Machine-learning estimates, not calculations

bixbyite indium oxide, pair made of substitutional molybdenum on the indium site and substitutional sulfur on the oxygen site by surrogate HSE06 → complex binding energy (Mo_In^{+} + S_O^{0} -> (Mo_In-S_O)^{+}, > 0 is attractive) 0.27 eV
2H-tungsten disulfide, pair made of substitutional germanium on the tungsten site and substitutional tellurium on the sulfur site by surrogate HSE06 → complex binding energy (neutral defects, > 0 is attractive) 0.14 eV
rutile germanium dioxide (P4_2/mnm), pair made of substitutional cadmium on the germanium site and fluorine in an interstitial position by ML-HSE06 → complex binding energy (Cd_Ge^{-} + F_i^{0} -> (Cd_Ge-F_i)^{-}, > 0 is attractive) 0.97 eV
BeO (P63mc), S migration by the vacancy mechanism, wurtzite, on O's site, paired with a vacancy of O, charge -2 by ML-estimated r2SCAN → migration barrier 5.56 eV
Sc2O3 (Ia-3), Cu migration by the interstitial mechanism, bixbyite, charge +1 by estimated r2SCAN → migration barrier 0.71 eV
cubic BAs (F-43m), C on As's site next to Cd on B's site by ML-HSE06 → complex binding energy (EF at the VBM, > 0 is attractive) 1.32 eV
zinc-blende gallium antimonide (F-43m), vacancy-assisted diffusion of substitutional boron on gallium sites, q = +1 by estimated r2SCAN → migration barrier 1.98 eV
low quartz (silica), pair made of substitutional carbon on the silicon site and oxygen on the silicon site by surrogate HSE06 → complex binding energy (EF at midgap, > 0 is attractive) 1.07 eV